Machine-learning estimates for possibly hypothetical materials (not calculations):

We ran ML-r²SCAN+rVV10 on I-42d MgSiAs2(100) on I-42d CuGaS2(101) (remark: this method failed a lab check) and found that its work of separation is 1.12 J/m². We ran ML-r2SCAN meta-GGA on YRu4P2 (P42/mnm, no. 136) and found that its plasma energy in r2SCAN is 3.25 eV. When Y2Au5Bi3 (Ibam) is calculated with ML-r2SCAN meta-GGA, the estimated band gap is 0.00 eV. When tetragonal ZnSiAs2(110) on top of orthorhombic K2Se3(100) is calculated with ML-r²SCAN+rVV10 (remark: this method failed a lab check), the work of separation is 0.61 J/m². When C11H13N5 (C2/c, no. 15) is calculated with ML-r²SCAN+rVV10, the electron effective mass is 5.1 electron masses. When Mg2CdZnSe4 (I-42m) (at 300 K) is calculated with ML-r²SCAN+rVV10, the isotopically pure lattice thermal conductivity is 7.7 W/(m K). When Mg3Cu2Ga9 (Immm, no. 71) is calculated with ML-r2SCAN meta-GGA, the bulk modulus is 73 GPa. We ran ML-r²SCAN, quasi-harmonic to first order on Ca6TiO8 (Fm-3m) and found that its mean linear thermal expansion at 300 K by r2SCAN is 11.2 10⁻⁶/K.